Crystal; Symmetry; Functional; Absorptive part of the interband relative permittivity at 3 eV
NbNi5Sn2As3P3; I4mm, tetragonal; ML-DFT (r2SCAN); 15.6
GaAl8 intermetallic; I4/mmm, tetragonal; ML-DFT (r2SCAN); 6.58